Machine-learning estimates, not calculations

Within ML-predicted r²SCAN+rVV10, P63/mmc Er(0001) on C2/c GdNbO4(010) (remark: this method failed a lab check: work of separation) is found to have a work of interfacial separation of 1.91 J/m².

Within ML-predicted r²SCAN+rVV10, the TaB2(10-11)/SnS2(0001) interface (remark: this method failed a lab check: work of separation) is found to have a work of interfacial separation of 0.75 J/m².

P-3m1 SrZn2As2(0001) on P63/mmc LaSeF(0001) was studied in ML-predicted r²SCAN+rVV10, where its work of interfacial separation equals 0.79 J/m².

P4/mmm NbIr(101) on Fm-3m Al(100) was studied in ML-predicted r²SCAN+rVV10, where its work of interfacial separation equals 3.71 J/m².

the Ti2AlN(10-10)/SnO2(101) interface was studied in ML-predicted r²SCAN+rVV10 (remark: this method failed a lab check: work of separation), where its work of interfacial separation equals 2.85 J/m².

Within ML-predicted r²SCAN+rVV10, the TiAlN2(001) [rock salt (100)]/LaS(100) interface is found to have a work of interfacial separation of 1.04 J/m².

the Ti2AlN(10-10)/NiF2(110) interface was studied in ML-predicted r²SCAN+rVV10 (remark: this method failed a lab check: work of separation), where its work of interfacial separation equals 1.23 J/m².

the CuInSe2(110)/CaWO4(112) interface was studied in ML-predicted r²SCAN+rVV10, where its work of interfacial separation equals 0.39 J/m².

Pbcn W2C(010) on Pm-3m TmTl(111) was studied in ML-predicted r²SCAN+rVV10, where its work of interfacial separation equals 3.44 J/m².

Within ML-predicted r²SCAN+rVV10, Pm-3m CoAl(110) on P-3m1 AgScSe2(10-12) (remark: this method failed a lab check: work of separation) is found to have a work of interfacial separation of 1.47 J/m².

the interface between Cu(001) and orthorhombic perovskite-type NaTaO3(001) was studied in ML-predicted r²SCAN+rVV10 (remark: this method failed a lab check: a work of adhesion's change between two substrates), where its work of separation (WoS) equals 0.89 J/m².

Within ML-predicted r²SCAN+rVV10, Fm-3m ZrB12(110) on P21/c Sr2B2O5(001) (remark: this method failed a lab check: work of separation) is found to have a work of interfacial separation of 1.6 J/m².

Within ML-predicted r²SCAN+rVV10, the interface between Hf(0001) and rock salt-type KCl(001) (remark: this method failed a lab check: a work of adhesion's change between two substrates) is found to have a work of separation (WoS) of 0.53 J/m².

Within ML-predicted r²SCAN+rVV10, the BiTi8O7(010)/In6S7(001) interface (remark: this method failed a lab check: work of separation) is found to have a work of interfacial separation of 0.95 J/m².

the interface between Ag(111) and VSi-terminated A15-type V3Si(001) was studied in ML-predicted r²SCAN+rVV10 (remark: this method has passed no lab check, and failed one on pairs that react), where its work of separation (WoS) equals 2.61 J/m².

Within ML-predicted r²SCAN+rVV10, the interface between Ga(010) and fluorite-type BaF2(111) (remark: this method failed a lab check: a work of adhesion's change between two substrates) is found to have a work of separation (WoS) of 0.42 J/m².

the Nb(110)/PdGe(101) interface was studied in ML-predicted r²SCAN+rVV10, where its work of interfacial separation equals 3.59 J/m².

Within ML-predicted r²SCAN+rVV10, the MoSi2(110)/TmMg(100) interface is found to have a work of interfacial separation of 3.22 J/m².

Within ML-predicted r²SCAN+rVV10, the Nb3Sn(111)/Rb2PbCl6(111) interface (remark: this method failed a lab check: work of separation) is found to have a work of interfacial separation of 2.43 J/m².

I41/amd Sn(101) on C2/m In2Si2O7(010) was studied in ML-predicted r²SCAN+rVV10 (remark: this method failed a lab check: work of separation), where its work of interfacial separation equals 1.47 J/m².

the TiIr3(100)/Ag(100) interface was studied in ML-predicted r²SCAN+rVV10, where its work of interfacial separation equals 3.4 J/m².

the TaSi2(0001)/ZnO2H2(010) interface was studied in ML-predicted r²SCAN+rVV10 (remark: this method failed a lab check: work of separation), where its work of interfacial separation equals 1.75 J/m².

I-42m Cu2ZnGeSe4(001) on C2/m Al2O3(100) was studied in ML-predicted r²SCAN+rVV10, where its work of interfacial separation equals 0.43 J/m².

Within ML-predicted r²SCAN+rVV10, the HfB2(11-20)/MgAs4(101) interface (remark: this method failed a lab check: work of separation) is found to have a work of interfacial separation of 1.95 J/m².

Within ML-predicted r²SCAN+rVV10, the Hf(10-10)/Ag2BaSnS4(100) interface (remark: this method failed a lab check: work of separation) is found to have a work of interfacial separation of 2.7 J/m².

Pm-3m BaNbO3(100) on Cmcm CaAg(001) was studied in ML-predicted r²SCAN+rVV10, where its work of interfacial separation equals 1.58 J/m².

Within ML-predicted r²SCAN+rVV10, the ThRh3(100)/Ru5Si3(100) interface is found to have a work of interfacial separation of 4.88 J/m².

Pbcn W2C(101) on R-3m NaTmS2(0001) was studied in ML-predicted r²SCAN+rVV10 (remark: this method failed a lab check: work of separation), where its work of interfacial separation equals 1.6 J/m².

Within ML-predicted r²SCAN+rVV10, the Zr5Al3C(0001)/hexagonal C(0001) interface is found to have a work of interfacial separation of 1.14 J/m².

the LaYO3(100)/LaLuO3(100) interface was studied in ML-predicted r²SCAN+rVV10, where its work of interfacial separation equals 2.74 J/m².

the MoP(10-10)/Ti3SiC2(0001) interface was studied in ML-predicted r²SCAN+rVV10, where its work of interfacial separation equals 4.76 J/m².

Within ML-predicted r²SCAN+rVV10, the CuInS2(101)/CrN(100) interface is found to have a work of interfacial separation of 1.11 J/m².